Estimates for ideal, clean interfaces

At the surrogate r²SCAN+rVV10 level, trigonal MgBe2N2(0001) grown on cubic InAs(110) shows a work of separation W_sep of 0.4 J m⁻².

At the surrogate r²SCAN+rVV10 level, trigonal ZrTe2(0001) grown on orthorhombic Ag2GeS3(100) (remark: this method failed a lab check: work of separation) shows a work of separation W_sep of 0.3 J m⁻².